Surrogate-model predictions for real and hypothetical materials (not simulated directly).

Formula  Symmetry  Case  Functional  Result
single-layer WSSe (S side down) in contact with TaC (100)  -  -  ML-r²SCAN+rVV10  rigid work of separation 0.67 J/m2
Hf4Zr20Ag15C5  P4/mmm  migration of the zirconium vacancy, path: the easiest  ML-r²SCAN on a learned potential's paths  migration energy 1.63 eV
ThRe4Ge2(110) slab  Pnnm  -  an ML model of the study of adsorption in HSE06 (starting from r²SCAN's structures)  HSE06 adsorption energy of OH -1.58 eV
V2Cu3Ni9P6O31  P1  -  ML-r²SCAN+U  shear modulus μ 56 GPa